Surrogate-model predictions

When a BaB2Se6(001)/GaAs(110) junction is calculated with estimated r2SCAN+rVV10, the interface separation energy is 0.27 J/m2.

We ran estimated r2SCAN+rVV10 on I-42m Cu2CdSiTe4(001) on Fm-3m MgSe(100) and found that its interface separation energy is 0.37 J/m2.

When a hexagonal NbN(10-12)/HfTe3(001) junction is calculated with estimated r2SCAN+rVV10, the interface separation energy is 1.95 J/m2.

When P63/mmc PdTe(10-10) on Pm-3m NbIr3(100) is calculated with estimated r2SCAN+rVV10, the interface separation energy is 3 J/m2.

When P63/mmc Ti2AlN(10-10) on I4/mmm TiH2(112) is calculated with estimated r2SCAN+rVV10, the interface separation energy is 2.66 J/m2.

When Ba(110) on C-ended W2C(110) (ζ-Fe2N structure) is calculated with estimated r2SCAN+rVV10 (remark: this method has passed no lab check, and failed one on pairs that react), the work of interfacial separation per unit area is 2.22 J/m2.

We ran estimated r2SCAN+rVV10 on P-6m2 TaN(11-20) on Pm-3m YbPd(110) and found that its interface separation energy is 2.8 J/m2.

When P-6m2 WC(10-10) on Pnma Ca2SiO4(100) is calculated with estimated r2SCAN+rVV10 (remark: this method failed a lab check: work of separation), the interface separation energy is 0.65 J/m2.

We ran estimated r2SCAN+rVV10 on a Sn(101)/Nb21S8(100) junction and found that its interface separation energy is 2.21 J/m2.

We ran estimated r2SCAN+rVV10 on P-62m TaN(10-10) on R-3m RbLuO2(10-14) (remark: this method failed a lab check: work of separation) and found that its interface separation energy is 1.33 J/m2.

We ran estimated r2SCAN+rVV10 on Ta(110) on Pt-terminated PtCoO2(0001) (remark: this method has passed no lab check, and failed one on pairs that react) and found that its work of interfacial separation per unit area is 7.09 J/m2.

We ran estimated r2SCAN+rVV10 on Ce(001) on MgWO4(−111) (remark: this method failed a lab check: a work of adhesion's change between two substrates) and found that its work of interfacial separation per unit area is 2.17 J/m2.